Formula & Theory & Dipole-induced potential shift at the interface [eV] \\
\hline
I41/amd HfSiO4(101) on P-421m BaTe3(001) & ML-r2SCAN+rVV10 & 0.05 \\
tetragonal InGaAs$_{2}$(100) [zincblende (110)] on top of trigonal GeO$_{2}$(01$\bar{1}$1), fit 2 & ML-r2SCAN+rVV10 & -1.73 \\
P2/c ZnWO4(111) on Ia-3 Ho2O3(100) & ML-r2SCAN+rVV10 & 0.95 \\
hexagonal Pt$_{2}$B(0001) on top of rhombohedral RbTmS$_{2}$(10$\bar{1}$4) & ML-r2SCAN+rVV10 & 2.45 \\